Output of a DFT surrogate (not calculations):

ML-PBEsol predicts that CaIrInGa(10-1) (No. 12) has a surface formation energy of 1.01 J/m^2.
ML-r²SCAN+rVV10 gives K2RhN(100) (No. 123) a surface formation energy of 0.41 J/m^2.
ML-PBEsol gives the (100) surface of IrV2O7 (Pa-3) a surface formation energy of 0.64 J/m^2.
ML-r2SCAN gives the (10-1) surface of Zn5Nb2W5 (C2/m) a surface formation energy of 2.20 J/m^2.
ML-r²SCAN+rVV10 gives V4SnS2(131) (No. 63) a surface formation energy of 1.31 J/m^2.
ML-r2SCAN gives Y2Pd2AuSe(112) (No. 109) a surface formation energy of 0.90 J/m^2.
ML-r2SCAN gives the (100) surface of Cu4Ti3Ge3O16 (P1) a surface formation energy of 0.87 J/m^2.
ML-r2SCAN predicts that SrPt2Cd4(210) (No. 136) has a surface formation energy of 0.90 J/m^2.